Properties predicted by machine learning for possibly hypothetical materials:

* Tb-Ir-Mn compound Tb2Ir2Mn (C2/c), neutral V_Tb, Tb-rich: ML-DFT-r2SCAN formation enthalpy 3.39 eV
* RuSb/SiGe(100) interface: ML-r2SCAN with HSE06 band edges (remark: this method failed a lab check) Ec − EF at the interface 0.74 eV
* monolayer PtS2 on NiAl(110): ML-r2SCAN+rVV10 energy per unit area to separate the interface into unrelaxed slabs 1.35 J m-2
* C12H18BrClO3 (P2_1): ML-r2SCAN+rVV10 hole eff. mass 12.0 mₑ
* Na-Ba-Ag compound Na3Ba3Ag2 (P-62m), neutral V_Na, Na-rich: ML-DFT-r2SCAN formation enthalpy 0.38 eV
* monolayer WSe2 supported on Ti3C2Cl2: ML-r2SCAN+rVV10 with HSE06 band edges (remark: this method failed a lab check) Ec − EF at the interface 1.14 eV
* amorphous Si78Y18La4 oxide: ML-DFT-r2SCAN (remark: a learned potential made the glass) static relative permittivity 6.55
* glassy Si-Y-O (cation ratio Si:Y = 69:31): ML-r2SCAN with HSE06's shift (remark: a learned potential made the glass; this method failed a lab check) estimated Tauc band gap 6.54 eV
* AsKO3 (P2_1): ML-r2SCAN+rVV10 CBM effective mass 0.62 mₑ
* ordered CrSeBr0.5Cl0.5 (Pmm2): ML-r2SCAN+rVV10 hole eff. mass 0.52 mₑ
* ordered Al0.0625In0.875Ga0.0625Sb0.5P0.5 (P-1), In interstitial migration, ion charge: 3, path: the easiest: ML-r2SCAN+rVV10 on a learned potential's paths barrier height for migration 0.60 eV
* glassy La-Hf-Pb-O (cation ratio La:Hf:Pb = 53:27:20): ML-r2SCAN+rVV10 (remark: a learned potential made the glass) mass density 7.50 g/cm3
* Ca6SbH12C3N (P2_1): ML-DD-r2SCANH estimated energy gap 3.43 eV
* Mn-Pt-Zn compound MnPt5Zn6 (Cmmm): ML-DFT-r2SCAN plasma energy 5.19 eV
* melt-quenched amorphous Co-B-Al-Cr (23 at.% B, 8 at.% Al and 7 at.% Cr, balance Co): ML-DFT-r2SCAN (remark: a learned potential made the glass) mass density 7.52 g/cm3
* calcium nickel arsenide CaNiAs (Pnma): ML-r2SCAN, quasi-harmonic to first order αV/3 at 300 K (r2SCAN) 15.6 ppm/°C